Surrogate-model predictions

crystal	theory	remark	work of separation [J/m²]
Co2Al9(101) [P21/c]/Ba2BiSbO6(10-11) [R-3] interface	estimated r²SCAN+rVV10	this method failed a lab check: work of separation	2.07